Read every value below as a machine-learned estimate of what the stated method would give, not as a calculation or measurement. Some random noise has been added.

What does ML-DFT-HSE06 give for the Eb for neutral defects (positive = bound) of the Li_i-Mn_Si associate in zinc-blende SiGe (compositionally ordered alloy)? 1.3 eV.
We report the ML-DFT-r2SCAN dopant segregation energy (positive if the dopant prefers the semiconductor interior to every interface site) for one Mn atom in an interstitial position at the interface between amorphous HfSiO$_{4}$ and Si(001) (remark: an idealized interface; a learned potential made the glass) as 0.0 eV.
Checked the ML-DFT-HSE06 pairing energy (energy cost of separating the pair) for neutral pair from neutral constituents for an interstitial boron atom adjacent to an interstitial manganese atom in o-hafnium(IV) oxide (Pca21, #29) and got 0.6 eV.
For an interface holding 1/3 ML of F between Pt(001) and TeO$_{2}$(101) (remark: not checked against measurements), ML-DFT-r2SCAN gives the relaxed interfacial work of separation as about 0.3 J m-2.
[ML-DFT-r2SCAN] The relaxed interfacial work of separation for Ru(0001)/Pd-terminated PdCoO$_{2}$(0001) with H impurities at 1.3e15 cm⁻² between film and substrate (remark: not checked against measurements) is 3.2 J m-2.
Note that the ML-DFT-HSE06 binding energy of the complex (> 0 is attractive) for neutral defects for a defect pair of Al in an interstitial position and P on the Ce site in fluorite CeO2 is 3.68 eV.
For the defect in diamond cubic Si (Fd3̄m, #227) made by adding an interstitial Li atom to a vacancy decorated with one Sn on adjacent substitutional sites, ML-DFT-HSE06 gives the trapping energy (energy released when the neutral cluster binds one more neutral interstitial) as about 1.1 eV.
For the Nb(110)-on-NbO(110) interface carrying N at a dose of 4.0e14 cm^-2 (remark: not checked against measurements), we find the ML-DFT-r2SCAN film-substrate work of separation (including relaxation, with the impurity remaining on the surface where it is more stable) to be 3.4 J m-2.
Entry for Au(001) in contact with C-terminated WC(0001) across an interface containing 6.8 atoms/nm² of Si (remark: this method has passed no lab check, and failed one on pairs that react): ML-r2SCAN+rVV10 interfacial work of separation (both surfaces relaxed, impurity retained by the one that binds it more strongly) = 1.54 J m-2.
The cluster binding energy (isolated neutral vacancy and dopants minus the neutral cluster) obtained with ML-DFT-HSE06 for a dopant-vacancy complex of composition BiAlV in diamond-cubic Ge (Fd3̄m) is about 2.3 eV.
